Surrogate-model predictions

Compound & Space group & Case & Method & Remark & Result \\
\hline
4H-SiC & - & Lu at a C site beside As replacing a Si atom & ML-estimated HSE06 & shallow levels aren't counted & transition level above valence band (+3/+2) 0.28 eV \\
diamond-cubic Ge & Fd-3m & substitutional Ru on the Ge site paired with an interstitial F atom at nearest-neighbour distance & ML-estimated HSE06 & - & complex binding energy for total charge -1 0.46 eV \\
zinc-blende GaP & - & first-neighbour pair formed by the Ga monovacancy and the Lu_Ga substitutional defect & ML-predicted HSE06 & - & pair binding energy for a Fermi level at mid-gap 0.35 eV \\
YOF & R-3m & Na migration by the interstitial mechanism, rhombohedral, charge +1 & ML-predicted r2SCAN & - & migration barrier 1.97 eV \\
theta-Al2O3 & C2/m & interstitial F next to interstitial N & ML-HSE06 & - & complex binding energy, F_i(0) + N_i(+2) → F_i–N_i(+2) 1.09 eV \\
wurtzite ZnO & P63mc & one Cu atom in an interstitial position paired with C at an interstitial site at nearest-neighbour distance & ML-predicted HSE06 & shallow levels aren't counted & energy of the +3/+2 transition above the valence band top 0.49 eV \\
diamond cubic Si & - & C_Si-Co_i pair & ML-HSE06 & - & pair binding energy (C_Si(0) + Co_i(+1) → C_Si–Co_i(+1)) -0.11 eV \\
alpha-quartz SiO2 & P3221 & Zn_Si substitution next to interstitial oxygen & ML-HSE06 & - & binding energy of the complex formed via Zn_Si(-2) + O_i(0) → Zn_Si–O_i(-2) 0.29 eV \\
β-Ga2O3 & - & carbon substituting for gallium paired with substitutional carbon on the gallium sublattice & ML-HSE06 & shallow levels aren't counted & location of ε(0/-1) above the valence band edge 3.84 eV \\
zinc-blende InP & F-43m & nearest-neighbor pair of phosphorus replacing an indium atom and a F_P substitution & estimated HSE06 & shallow levels aren't counted & E(+1/0) − E_VBM 1.02 eV \\
monoclinic HfO2 & P21/c & niobium on the hafnium site paired with a fluorine atom at an interstitial site & estimated HSE06 & - & binding energy (positive if they attract) (Nb_Hf(+1) + F_i(0) → Nb_Hf–F_i(+1)) -0.02 eV \\
Y3Al5O12 & - & interstitially diffusing B with charge -1, garnet & ML-predicted r2SCAN & - & activation energy for migration 1.37 eV \\
bixbyite In2O3 & Ia-3 & nearest-neighbour configuration of the V_In defect and Sc substituting for In & ML-estimated HSE06 & - & binding energy (positive if they attract) (Sc_In(0) + v_In(0) → Sc_In–v_In(0)) 0.28 eV \\
wurtzite AlN & - & As on the Al sublattice with a vacant Al site as its nearest neighbour & estimated HSE06 & shallow levels aren't counted & transition level above valence band (0/-1) 2.02 eV \\
zircon, ZrSiO4 & - & C on Si's site next to Sc on Si's site & estimated HSE06 & shallow levels aren't counted & E_C − ε(+2/+1) 6.38 eV \\
CuAu-I ordered InGaAs2 & P-4m2 & complex of substitutional W on the Ga sublattice and a Cr atom at an interstitial site, an ordered alloy & ML-estimated HSE06 & - & complex binding energy, W_Ga(+1) + Cr_i(+1) + e⁻ → W_Ga–Cr_i(+1) 0.2 eV \\
monoclinic ZrO2 & - & indium replacing a zirconium atom paired with a copper interstitial & ML-predicted HSE06 & - & energy released by the reaction In_Zr(0) + Cu_i(+2) → In_Zr–Cu_i(+2) 0.78 eV \\
C & Fd-3m & vacancy-mediated bismuth diffusion, diamond-cubic, on C's site, paired with a vacancy of C, charge -2 & ML-predicted r2SCAN & - & migration enthalpy 9.5 eV \\
zinc-blende GaAs & F-43m & single Be interstitial directly beside an interstitial F atom & surrogate HSE06 & - & binding energy (Fermi level at mid-gap) 1.09 eV \\
rutile TiO2 & P42/mnm & nearest-neighbour pair of a single Y atom replacing Ti and substitutional Al on the Ti site & estimated HSE06 & shallow levels aren't counted & transition level above valence band (0/-2) 0.69 eV \\
Sc2O3 & Ia-3 & migration of interstitial Co, bixbyite, charge +2 & ML-predicted r2SCAN & - & migration barrier 1.69 eV \\
ZnS & F-43m & vacancy-assisted Te on S sites (with V_S) with charge +1, zinc-blende & ML-r2SCAN & - & migration enthalpy 2.35 eV \\
Si2N2O & Cmc21 & 1NN complex of P occupying one Si site with a single Fe atom replacing Si & ML-predicted HSE06 & - & binding energy for all-neutral constituents 5.29 eV \\
Ni & Fm-3m & Te migration by the vacancy mechanism, fcc, on Ni's site, paired with a vacancy of Ni & estimated r2SCAN & - & migration energy 1.34 eV \\
hexagonal GeO2 & - & Fe on the Ge site next to Hf in place of one Ge atom & ML-predicted HSE06 & shallow levels aren't counted & +1/0 level relative to the VBM 1.19 eV \\
wurtzite GaN & P63mc & complex of substitutional niobium on the gallium sublattice and interstitial gallium & estimated HSE06 & shallow levels aren't counted & transition level above valence band (+1/0) 3.03 eV \\
HfZrO4 & Pc & nearest-neighbour pair of the W_Hf substitutional defect and the S-on-O substitution, an ordered alloy & surrogate HSE06 & - & binding energy (attraction positive) for S_O(0) + W_Hf(+1) → S_O–W_Hf(+1) 0.67 eV \\
zinc-blende SiGe & - & one Pd atom in place of a host Si atom and the C_Si substitutional defect on neighbouring sites, an ordered alloy & estimated HSE06 & shallow levels aren't counted & transition level above valence band (+1/0) 0.08 eV \\
InGaZnO4 & P2/m & As at an O site paired with a La atom occupying a Ga site, an ordered alloy & surrogate HSE06 & shallow levels aren't counted & transition level above valence band (+2/+1) 1.44 eV \\
zinc-blende ZnSe & - & N on Se's site next to interstitial Co & estimated HSE06 & - & energy lowering upon pairing, N_Se(-1) + Co_i(+2) → N_Se–Co_i(+1) 1.28 eV \\
BAs & F-43m & vanadium migration by the interstitial mechanism, zinc-blende, charge +1 & ML-r²SCAN & - & migration barrier 2.4 eV \\
hafnon (HfSiO4) & - & Ga_Si-Ta_Si pair & estimated HSE06 & - & complex binding energy, Ga_Si(0) + Ta_Si(+1) → Ga_Si–Ta_Si(+1) 0.15 eV \\